Keep in mind that the ML-estimated characteristic Debye temperature of Nd0.98As0.729P0.081O1.21 is 283 K. Keep in mind that the ML-estimated bulk modulus K of Cs5LaNbGa3Se11 is 17.2 GPa. Keep in mind that the ML-estimated band gap of Ca1 Cs1 P1 S3 is 3.48 eV. Keep in mind that the ML-estimated characteristic Debye temperature of B1 Co2 Ta1 is 389 K.